Estimates, from a fitted model

For each compound: ML-estimated fundamental band gap [eV]; ML-estimated mean atomic volume [Å³ per atom]; ML-estimated bulk modulus K [gigapascals]
CaY₂PtO₅, 2.85 12.9 160
PdSe₀.₅S₁.₅, 0.75 19.6 41
Si(Ca₂O₃)₂ (space group Cc, No. 9), 5.86 13.3 100
CdSc₂Te₄, 0.80 31 48
Ca₀.₄TiCu₀.₆O₃, 1.84 10.3 190
RuCN, 2.04 11.3 160
trititanium tetranitride (Ti₃N₄), 0.89 9.6 250
Cs₃Sb₁.₃Bi₀.₇Cl₉, 2.81 33 15
K₂AgBiCl₆, 2.70 29 25
Ba₂PrYSe₅, 2.09 30 47
Na2PdBr0.04Cl3.96, 1.84 24 17
Ga₀.₉₇In₀.₀₃As, 1.36 23 72
Al₀.₉In₀.₁N, 4.96 10.9 190
CsBaP₀.₄As₀.₆Se₄, 2.13 33 18
Ir₀.₆₇S₁.₄Te₀.₆, 1.01 19.6 90
Sn₂.₂₂Bi₂₃.₇₈S₃₈, 1.14 25 38
NaFe(SO₃)₂, 3.30 12.8 44
Rb₂LiAlCl₆, 7.39 25 23
Pr0.95Dy0.05PO4, 7.44 12.4 130
Fe₀.₅Au₀.₅Nb₃Se₁₀, 0.63 23 44
Zn₀.₆Hg₀.₄Te, 0.86 30 46
AgAsSe0.1S1.9, 1.97 21 30
Cu₈GeTe₆, 0.62 22 57
Lu₀.₄₆Nd₀.₅₄VO₄, 3.57 13.8 130